# Machine-learning estimates for known or invented materials (not first-principles results)

When a Ni2TiSn(110) slab in Fm-3m is calculated with ML-RPBE, the adsorption energy of atomic nitrogen at the GGA-RPBE level is -1.5 eV.

When a La2Mg7Al3(001) slab in P2/m is calculated with ML-RPBE, the adsorption energy of atomic carbon at the GGA-RPBE level is 2.3 eV.

When the (100) surface of NiMn2Te6 in F-43m is calculated with ML-RPBE, the adsorption energy of atomic oxygen at the GGA-RPBE level is 1.5 eV.

When a CoCdGe(001) slab in P4/nmm is calculated with an ML model of the study of adsorption in HSE06 (starting from r²SCAN's structures), the E_ads of OH (HSE06) is 0.4 eV.

When a TiZr3O(100) slab in Pm-3m is calculated with an ML model of the study of adsorption in HSE06 (starting from r²SCAN's structures), the DFT-HSE06 adsorption energy of atomic hydrogen is -1.0 eV.

When a Cr23N6(211) slab in Fm-3m is calculated with an ML model of the study of adsorption in HSE06 (starting from r²SCAN+rVV10's structures), the DFT-HSE06 adsorption energy of atomic hydrogen is -1.1 eV.

When a La2CoInSn(111) slab in P4/mmm is calculated with ML-r²SCAN, the Ead of O using r²SCAN is -2.1 eV.

When a HfIr3Ga2(103) slab in P4/mmm is calculated with an ML model of the study of adsorption in HSE06 (starting from r²SCAN's structures), the DFT-HSE06 adsorption energy of atomic hydrogen is -1.0 eV.

When a Fe3Ga2(11-1) slab in C2/m is calculated with ML-r²SCAN, the r2SCAN-calculated adsorption energy E_ads for CO is -1.7 eV.

We ran an ML model of the study of adsorption in HSE06+D4 (starting from r²SCAN's structures) on a Nb4As3(001) slab in Cmcm and found that its E_ads(H) from HSE06+D4 is -1.1 eV.

We ran an ML model of the study of adsorption in HSE06+D4 (starting from r²SCAN's structures) on a Ti3Tl(100) slab in Pm-3m and found that its OH adsorption energy (HSE06+D4) is -2.6 eV.

When a NdMnN2(001) slab in I-42d is calculated with ML-RPBE, the adsorption energy of atomic nitrogen at the GGA-RPBE level is 0.4 eV.

We ran ML-RPBE on a Sr2Zr3Fe7O10(100) slab in C2 and found that its E_ads of CO (RPBE) is -1.2 eV.

We ran ML-RPBE on a Mn2AuC(10-12) slab in P63/mmc and found that its adsorption energy of atomic hydrogen at the GGA-RPBE level is -0.3 eV.

We ran ML-RPBE on a BaRh3O6(001) slab in Cmcm and found that its E_ads of CO (RPBE) is -0.6 eV.

When a ZrCoIn(001) slab in Pmma is calculated with ML-r²SCAN, the Ead of S using r²SCAN is -2.3 eV.

When a CuPt3As(201) slab in P4/nmm is calculated with ML-RPBE, the adsorption energy of atomic hydrogen at the GGA-RPBE level is -0.4 eV.

We ran ML-RPBE on the (10-11) surface of Ta2PdAl3 in P63/mmc and found that its adsorption energy of atomic hydrogen at the GGA-RPBE level is -0.7 eV.

When a Ce2Pd3Rh(10-11) slab in R-3m is calculated with ML-RPBE, the adsorption energy of atomic oxygen at the GGA-RPBE level is -1.8 eV.

When a Ba3Ga2O5F2(001) slab in I4/mmm is calculated with an ML model of the study of adsorption in HSE06+D4 (starting from r²SCAN's structures), the E_ads(O) from HSE06+D4 is 3.1 eV.

When a BaNiGe(110) slab in I41md is calculated with an ML model of the study of adsorption in HSE06 (starting from r²SCAN's structures), the DFT-HSE06 adsorption energy of atomic carbon is 2.7 eV.

We ran an ML model of the study of adsorption in HSE06 (starting from r²SCAN's structures) on a CaLaFeO4(110) slab in I4mm and found that its E_ads of OH (HSE06) is 0.3 eV.

We ran an ML model of the study of adsorption in HSE06 (starting from r²SCAN's structures) on a Ge2RuO6(0001) slab in P-31m and found that its DFT-HSE06 adsorption energy of atomic oxygen is 3.5 eV.

We ran ML-RPBE on an In8Ga16Ag15Sn6(110) slab in F-43m and found that its E_ads of OH (RPBE) is -0.2 eV.